Estimated by a model fitted to DFT

When a HfSiO4 (101) (I41/amd)/Cs2GeF6 (110) (Fm-3m) junction is calculated with surrogate r²SCAN+rVV10, the work of separation W_sep is 0.52 J/m².

When P6/mmm YCu5(0001) on Fm-3m Pt(111) is calculated with surrogate r²SCAN+rVV10, the work of separation W_sep is 5.15 J/m².

When a Nb2C (100) (Pnma)/RbLuO2 (0001) (R-3m) junction is calculated with surrogate r²SCAN+rVV10 (remark: this method failed a lab check: work of separation), the work of separation W_sep is 0.27 J/m².

When an InBi (102) (P4/nmm)/Sr2NI (10-14) (R-3m) junction is calculated with surrogate r²SCAN+rVV10 (remark: this method failed a lab check: work of separation), the work of separation W_sep is 0.64 J/m².

When a TiB2 (10-11) (P6/mmm)/PdCoO2 (0001) (R-3m) junction is calculated with surrogate r²SCAN+rVV10, the work of separation W_sep is 4.84 J/m².

When P-3m1 ZrS2(0001) on P42/mnm SnO2(101) is calculated with surrogate r²SCAN+rVV10, the work of separation W_sep is 0.29 J/m².

We ran surrogate r²SCAN+rVV10 on a TiTe2 (0001) (P-3m1)/TlInS2 (0001) (P63/mmc) junction (remark: this method failed a lab check: work of separation) and found that its work of separation W_sep is 0.28 J/m².

We ran surrogate r²SCAN+rVV10 on a Mo3Te4 (10-11) (R-3)/Y2C (0001) (R-3m) junction and found that its work of separation W_sep is 2.31 J/m².

When a CoAsS (120) (Pca21)/CaSnO3 (01-12) (R-3) junction is calculated with surrogate r²SCAN+rVV10, the work of separation W_sep is 0.79 J/m².

When the ruthenium diboride-structured OsB2 (210)–Sc (0001) interface is calculated with surrogate r²SCAN+rVV10 (remark: this method has passed no lab check, and failed one on pairs that react), the work of separation W_sep is 4.31 J/m².

We ran surrogate r²SCAN+rVV10 on a Hf (10-10) (P63/mmc)/V2C (010) (Pbcn) junction and found that its work of separation W_sep is 4.85 J/m².

We ran surrogate r²SCAN+rVV10 on the zircon-structured YPO4 (100)–TiAl (101) interface (remark: this method failed a lab check: a work of adhesion's change between two substrates) and found that its work of separation W_sep is 0.98 J/m².

We ran surrogate r²SCAN+rVV10 on a HgCdTe2 (100) (P-4m2) [zincblende (110)]/BN (110) (F-43m) junction and found that its work of separation W_sep is 0.27 J/m².

We ran surrogate r²SCAN+rVV10 on the Zr-terminated orthorhombic perovskite-structured SrZrO3 (101)–Ir (111) interface (remark: this method failed a lab check: a work of adhesion's change between two substrates) and found that its work of separation W_sep is 1.48 J/m².

When a W (100) (Im-3m)/Ta3Al2C (100) (P4132) junction is calculated with surrogate r²SCAN+rVV10, the work of separation W_sep is 6.27 J/m².

We ran surrogate r²SCAN+rVV10 on an Al (111) (Fm-3m)/HoTl (100) (Pm-3m) junction and found that its work of separation W_sep is 2.25 J/m².

We ran surrogate r²SCAN+rVV10 on a MgAg (110) (Pm-3m)/CdCl2 (0001) (R-3m) junction (remark: this method failed a lab check: work of separation) and found that its work of separation W_sep is 0.29 J/m².

When F-43m AlP(100) on P63mc ZnO(11-20) is calculated with surrogate r²SCAN+rVV10, the work of separation W_sep is 2.67 J/m².

When a Cu (100) (Fm-3m)/VH2 (110) (Fm-3m) junction is calculated with surrogate r²SCAN+rVV10, the work of separation W_sep is 2.54 J/m².

When a RuAl (110) (Pm-3m)/NbRh3 (100) (Pm-3m) junction is calculated with surrogate r²SCAN+rVV10, the work of separation W_sep is 4.95 J/m².

We ran surrogate r²SCAN+rVV10 on a ZnCl2 (010) (Pna21)/RbH (110) (Fm-3m) junction and found that its work of separation W_sep is 1.05 J/m².

When the Sc-terminated aluminium diboride-structured ScB2 (0001)–Ga (010) interface is calculated with surrogate r²SCAN+rVV10 (remark: this method has passed no lab check, and failed one on pairs that react), the work of separation W_sep is 2.89 J/m².

We ran surrogate r²SCAN+rVV10 on a CuAl2 (211) (I4/mcm)/ScRh3 (111) (Pm-3m) junction and found that its work of separation W_sep is 4.06 J/m².

When Pm-3n Nb3Sn(100) on F-43m AlP(100) is calculated with surrogate r²SCAN+rVV10 (remark: this method failed a lab check: work of separation), the work of separation W_sep is 3.2 J/m².

When a SrS (100) (Fm-3m)/CaAgP (10-10) (P-62m) junction is calculated with surrogate r²SCAN+rVV10, the work of separation W_sep is 0.8 J/m².

When P-6m2 WN(10-10) on Fm-3m Co2MnSn(110) is calculated with surrogate r²SCAN+rVV10, the work of separation W_sep is 2.42 J/m².

When a Ta2Te3 (20-1) (C2/m)/TaSb2 (001) (C2/m) junction is calculated with surrogate r²SCAN+rVV10, the work of separation W_sep is 1.21 J/m².

When the aluminium diboride-structured ScB2 (10−11)–La (001) interface is calculated with surrogate r²SCAN+rVV10 (remark: this method has passed no lab check, and failed one on pairs that react), the work of separation W_sep is 2.18 J/m².

When P63/mmc Pm(0001) on C2/c Ta2O5(100) is calculated with surrogate r²SCAN+rVV10 (remark: this method failed a lab check: work of separation), the work of separation W_sep is 1.91 J/m².

When Pm-3m SrHg(111) on Pm-3m ScPt(110) is calculated with surrogate r²SCAN+rVV10, the work of separation W_sep is 1.71 J/m².

We ran surrogate r²SCAN+rVV10 on a Cu2CdGeS4 (110) (Pmn21)/GaN (10-10) (P63mc) junction and found that its work of separation W_sep is 0.71 J/m².

When Pm-3m ScPt(110) on C2/c PrNbO4(22-1) is calculated with surrogate r²SCAN+rVV10 (remark: this method failed a lab check: work of separation), the work of separation W_sep is 1.57 J/m².